Predictions of a model fitted to DFT for real and hypothetical materials (not first-principles results):

| crystal | space group | method | polaron-renormalized hole effective mass [mₑ] |
|---|---|---|---|
| BiLa(GaO3)2 | R-3 | ML-r2SCAN meta-GGA | 4.3 |
| CdBe$_{3}$O$_{4}$ | P$\bar{4}$3m, No. 215 | ML-r2SCAN meta-GGA | 4.6 |
| CaAl2C2 | P-3m1 | ML-r2SCAN meta-GGA | 0.80 |
| Cd$_{2}$Ga$_{3}$Se$_{5}$S | P4/n, No. 85 | ML-r2SCAN meta-GGA | 2.29 |
| ZnInAlSe$_{4}$ | I$\bar{4}$, No. 82 | ML-r2SCAN+rVV10 and r2SCAN | 0.90 |
| AgCdPS$_{4}$ | Pna2$_{1}$, No. 33 | ML-r2SCAN meta-GGA | 1.58 |
| SrBiO(PO$_{4}$) | Im$\bar{3}$, No. 204 | ML-r2SCAN meta-GGA | 6.7 |
| BaGa$_{2}$MgO$_{5}$ | I4/mcm, No. 140 | ML-r2SCAN meta-GGA | 7.9 |
| BaYAgTe2S | Cmcm | ML-r2SCAN+rVV10 and r2SCAN | 0.53 |
| WSiSe$_{4}$ | Cmm2, No. 35 | ML-r2SCAN+rVV10 and r2SCAN | 0.90 |
| Y2PS10 | P21212 | ML-r2SCAN+rVV10 and r2SCAN | 3.8 |
| CuGa7As6Te2 | P-4m2 | ML-r2SCAN meta-GGA | 0.47 |